{"compound": "O4H6Cl4N2Te", "space_group": "P-1, #2", "method": "ML-r2SCAN+rVV10", "shear modulus [GPa]": 7.9}
{"compound": "Gd2Nb3Ge4", "space_group": "Pnma", "method": "ML-DFT (r2SCAN)", "shear modulus [GPa]": 85}
{"compound": "InAl4Sb4As", "space_group": "R3m", "method": "ML-r2SCAN+rVV10", "shear modulus [GPa]": 31.8}
{"compound": "Ca9La3In4Co2Ir2", "space_group": "I4/mmm, #139", "method": "ML-DFT (r2SCAN)", "shear modulus [GPa]": 23.5}
{"compound": "NiIn3", "space_group": "P42/mnm, #136", "method": "ML-r2SCAN+rVV10", "shear modulus [GPa]": 32.5}
{"compound": "Gd5Y3O12", "space_group": "I212121, #24", "method": "ML-r2SCAN+rVV10", "shear modulus [GPa]": 63}
{"compound": "Am3TaO6", "space_group": "P21/c", "method": "ML-r2SCAN+U", "shear modulus [GPa]": 55}
{"compound": "SnF2Cl2", "space_group": "C2, #5", "method": "ML-r2SCAN+rVV10", "shear modulus [GPa]": 9.3}
{"compound": "ordered Sr2La3Sn2.5Ge7.5Rh10", "space_group": "P-31c, #163", "method": "ML-DFT (r2SCAN)", "shear modulus [GPa]": 47.6}
{"compound": "Sr3LaP2Pd8Se6", "space_group": "C2, #5", "method": "ML-DFT (r2SCAN)", "shear modulus [GPa]": 26.1}
{"compound": "La3Ni2Ge4", "space_group": "C2/m, #12", "method": "ML-DFT (r2SCAN)", "shear modulus [GPa]": 46.0}
{"compound": "La2Co2Sn5C3", "space_group": "P4/nmm, #129", "method": "ML-DFT (r2SCAN)", "shear modulus [GPa]": 53}
{"compound": "Ti2Mo4V3", "space_group": "P-3m1, #164", "method": "ML-DFT (r2SCAN)", "shear modulus [GPa]": 55}
{"compound": "YScPd4N2", "space_group": "P-6m2, #187", "method": "ML-DFT (r2SCAN)", "shear modulus [GPa]": 53}
{"compound": "AgZn3AlTeS4", "space_group": "P1, #1", "method": "ML-DFT (r2SCAN)", "shear modulus [GPa]": 26.9}
{"compound": "Ca2AlZr2N5", "space_group": "P3m1, #156", "method": "ML-DFT (r2SCAN)", "shear modulus [GPa]": 106}